# ML estimates for real and hypothetical materials (not calculations)

formula	method	electron barrier [eV]
Sb(0001)–Ca-terminated orthorhombic perovskite-structured CaSnO3(010) interface	ML-r2SCAN+rVV10 with HSE06 band edges	1.6